A fitted model's guesses for known or invented materials:

We ran ML-r2SCAN on a neutral vacant vanadium site (Va$_\text{V}$) in Ta$_{2}$VRh$_{9}$ (space group P4/mmm) (V-rich) and found that its formation energy is 3.43 eV. We ran ML-r2SCAN+rVV10 on Ba$_{2}$MgSe$_{3}$ (space group Pnma) and found that its formation energy is -2.08 eV per atom. When Fm-3m ScS(100) on P-421m BaSe3(100) is calculated with ML-r2SCAN+rVV10 (remark: this method failed a lab check), the work of separation is 1.24 J/m². We ran ML-r2SCAN on NbCrN on GaAs(110) and found that its interface energy is 0.57 J/m². We ran ML-r2SCAN on Y$_{4}$As$_{3}$N (space group Cmmm) and found that its bulk modulus is 90 GPa. When the ordered Hf$_{1.8}$Ti$_{1.2}$SnCN(10-10) surface (space group P6$_{3}$mc) is calculated with ML-r2SCAN+rVV10, the surface energy is 2.03 J/m². We ran ML-r2SCAN+rVV10 on amorphous Al64Nb18Si18 oxide (remark: a learned potential made the glass) and found that its formation energy is -3.08 eV/atom. When the (170) surface of Ta4Zn2WAu2C6 (space group Cmcm) is calculated with an ML model of the study of adsorption in HSE06 (starting from r2SCAN's structures), the adsorption energy of H by HSE06 is -0.55 eV. When RuAl(110)/BeAl$_{2}$O$_{4}$(100) (olivine type) is calculated with ML-r2SCAN+rVV10 with HSE06 band edges, the electron barrier is 5.03 eV. We ran ML-r2SCAN+rVV10 on the Na$_{2}$ZnSnS$_{4}$(111) surface (space group I-4) and found that its surface energy is 0.54 J/m². We ran ML-r2SCAN+U on a learned potential's paths on vacancy-mediated gallium self-diffusion in MnGa$_{2}$O$_{4}$ (space group Imma) (ion charge: 2, path: the easiest) and found that its migration barrier is 0.93 eV. We ran ML-r2SCAN on amorphous Si43La39B18 oxide (remark: a learned potential made the glass) and found that its static dielectric constant is 11.6. We ran ML-r2SCAN on Ta$_{2}$V$_{3}$Si (space group R-3m) and found that its bulk modulus is 215 GPa. We ran ML-r2SCAN+rVV10 with HSE06 band edges on Fddd TiSi$_{2}$(111)/I4/mmm Ca$_{4}$P$_{2}$O(001) (remark: this method failed a lab check) and found that its electron barrier is 0.69 eV. We ran ML-r2SCAN+rVV10 on a film of P6$_{3}$/mmc TaS$_{2}$(0001) on P6$_{3}$/mmc NiSb(10-10) (remark: this method failed a lab check) and found that its work of separation is 0.51 J/m². We ran an ML model of the study of adsorption in HSE06+D4 (starting from r2SCAN's structures) on the (0 0 1) facet of PaMnC2 (space group P4/nmm, tetragonal) and found that its adsorption energy of O by HSE06+D4 is -0.67 eV. When beryllium substituting for aluminum (BeAl) in MgAl$_{2}$C$_{2}$ (space group P-3m1) (in the growth that favours it most) is calculated with ML-r2SCAN with HSE06 band edges (remark: further charges may be stable), the formation energy with Fermi level in mid gap is 0.48 eV. When Nb$_{12}$CrGa$_{5}$C$_{6}$ (space group Cm) is calculated with ML-r2SCAN, the formation energy is -0.53 eV per atom. When a-TaHfNbO$_{x}$ (Ta:Hf:Nb = 80:15:5) is calculated with ML-r2SCAN+rVV10 (remark: a learned potential made the glass), the Young's modulus is 96 GPa. When a film of Im-3m Cs(100) on P3$_{1}$21 Te(10-10), lattice match 2 is calculated with ML-r2SCAN+rVV10 (remark: this method failed a lab check), the work of separation is 1.04 J/m². We ran ML-r2SCAN+rVV10 on Cs4SiGe2Sb2Te9 (space group P1) (at 300 K) and found that its isotopically pure lattice thermal conductivity is 0.240 W/(m K). When a-Ge–Se–S (14 at.% Ge, 70 at.% Se and 16 at.% S) is calculated with ML-r2SCAN with HSE06's shift (remark: a learned potential made the glass; this method failed a lab check), the predicted Tauc gap is 1.74 eV. When cobalt substituting for magnesium (CoMg) in SrMg$_{2}$S$_{3}$ (space group P-3m1) (in the growth that favours it most) is calculated with ML-r2SCAN with HSE06 band edges (remark: further charges may be stable), the formation energy with Fermi level in mid gap is 0.59 eV. We ran ML-HSE06 on C$_{14}$H$_{12}$N$_{2}$NiO$_{2}$ (space group I4/mcm) and found that its predicted band gap is 3.16 eV.